Learned estimates of DFT results

We ran ML-DFT-r2SCAN on the neutral point defect Vac_Co in CoTi3O7 (space group P-1) (Co-rich growth conditions) and found that its formation energy is 3.44 eV.